BePd/GaN(000-1) Schottky junction
functional: ML-r2SCAN with HSE06 band edges
remark: this method failed a lab check
electron barrier: 1.20 eV

Zr3Cu4Si2 on GaAs(110)
functional: ML-r2SCAN with HSE06 band edges
remark: this method failed a lab check
electron barrier: 0.46 eV

ErS on Si(111), with segregated Ti
functional: ML-r2SCAN with HSE06 band edges
remark: this method failed a lab check; 4f levels left out
electron barrier: 0.46 eV

Ni3B/Si(110) Schottky junction, with segregated Te
functional: ML-r2SCAN with HSE06 band edges
remark: this method failed a lab check
electron barrier: 0.32 eV

YPd3 on AlGaN2(000-1)
functional: ML-r2SCAN with HSE06 band edges
remark: this method failed a lab check
electron barrier: 2.14 eV

YAu on Cd2SeTe(110)
functional: ML-r2SCAN with HSE06 band edges
remark: this method failed a lab check
electron barrier: -0.33 eV

ZrNi3/AlSb(001) Schottky junction
functional: ML-r2SCAN with HSE06 band edges
remark: this method failed a lab check
electron barrier: 0.92 eV

Zr5Sn3/GaP(100) Schottky junction
functional: ML-r2SCAN with HSE06 band edges
remark: this method failed a lab check
electron barrier: 1.07 eV

PdSb/α-Ga2O3(0001) Schottky junction
functional: ML-r2SCAN with HSE06 band edges
remark: this method failed a lab check
electron barrier: 1.93 eV

AuCu on N-terminated diamond(001)
functional: ML-r2SCAN with HSE06 band edges
remark: this method failed a lab check
electron barrier: 3.27 eV

MoIr3 on BAs(001)
functional: ML-r2SCAN with HSE06 band edges
remark: this method failed a lab check
electron barrier: 1.30 eV

TiN on Ge(110)
functional: ML-r2SCAN with HSE06 band edges
remark: this method failed a lab check
electron barrier: 0.65 eV